## NiAl(110) contact to 1L-PdSe2
ML-r²SCAN+rVV10 with HSE06 band edges results
remark: this method failed a lab check
electron barrier: 1.0 eV

## IrTe2 contact to 1L-Bi2Te3
ML-r²SCAN+rVV10 with HSE06 band edges results
remark: this method failed a lab check
electron barrier: -0.2 eV

## NiSi2(110) contact to 1L-α-In2Se3 (tetrahedral In down)
ML-r²SCAN+rVV10 with HSE06 band edges results
remark: this method failed a lab check
electron barrier: 0.6 eV

## Pb(100) contact to 1L-α-In2Se3 (octahedral In down)
ML-r²SCAN+rVV10 with HSE06 band edges results
remark: this method failed a lab check
electron barrier: -0.5 eV

## Sc(0001) contact to 1L-α-In2Se3 (tetrahedral In down)
ML-r²SCAN+rVV10 with HSE06 band edges results
remark: this method failed a lab check
electron barrier: 0.4 eV

## monolayer GeSe on Pt(110)
ML-r²SCAN+rVV10 with HSE06 band edges results
remark: this method failed a lab check
electron barrier: 0.9 eV

## monolayer WSe2 on Td-MoTe2
ML-r²SCAN+rVV10 with HSE06 band edges results
remark: this method failed a lab check
electron barrier: 1.2 eV

## Cu(110) contact to 1L-PdS2
ML-r²SCAN+rVV10 with HSE06 band edges results
remark: this method failed a lab check
electron barrier: 0.6 eV

## Cu(110) contact to 1L-TiS3
ML-r²SCAN+rVV10 with HSE06 band edges results
remark: this method failed a lab check
electron barrier: 0.2 eV

## NiAl(110) contact to 1L-MoS2
ML-r²SCAN+rVV10 with HSE06 band edges results
remark: this method failed a lab check
electron barrier: 0.6 eV

## TaS2 contact to 1L-WSi2N4
ML-r²SCAN+rVV10 with HSE06 band edges results
remark: this method failed a lab check
electron barrier: 2.4 eV

## TiC(100) contact to 1L-PtS2
ML-r²SCAN+rVV10 with HSE06 band edges results
remark: this method failed a lab check
electron barrier: 0.7 eV

## monolayer PdSe2 on As(0001)
ML-r²SCAN+rVV10 with HSE06 band edges results
remark: this method failed a lab check
electron barrier: 0.9 eV

## Zr(0001) contact to 1L-WSSe (Se side down)
ML-r²SCAN+rVV10 with HSE06 band edges results
remark: this method failed a lab check
electron barrier: 0.7 eV

## TaN(100) contact to 1L-phosphorene
ML-r²SCAN+rVV10 with HSE06 band edges results
remark: this method failed a lab check
electron barrier: 0.4 eV

## monolayer ZrNCl on As(01-12)
ML-r²SCAN+rVV10 with HSE06 band edges results
remark: this method failed a lab check
electron barrier: 0.2 eV

## monolayer MoSe2 on Pt(111)
ML-r²SCAN+rVV10 with HSE06 band edges results
remark: this method failed a lab check
electron barrier: 1.0 eV

## monolayer MoSi2N4 on Td-WTe2
ML-r²SCAN+rVV10 with HSE06 band edges results
remark: this method failed a lab check
electron barrier: 0.9 eV

## monolayer WSSe (S side down) on Cu(111)
ML-r²SCAN+rVV10 with HSE06 band edges results
remark: this method failed a lab check
electron barrier: 0.4 eV

## monolayer WSe2 on Y(0001)
ML-r²SCAN+rVV10 with HSE06 band edges results
remark: this method failed a lab check
electron barrier: 0.7 eV

## monolayer SnO on graphite
ML-r²SCAN+rVV10 with HSE06 band edges results
remark: this method failed a lab check
electron barrier: 2.4 eV

## Zn(0001) contact to 1L-Bi2Te3
ML-r²SCAN+rVV10 with HSE06 band edges results
remark: this method failed a lab check
electron barrier: -0.7 eV

## Ru(0001) contact to 1L-MoSSe (S side down)
ML-r²SCAN+rVV10 with HSE06 band edges results
remark: this method failed a lab check
electron barrier: 0.6 eV

## monolayer PtS2 on TaC(100)
ML-r²SCAN+rVV10 with HSE06 band edges results
remark: this method failed a lab check
electron barrier: 0.7 eV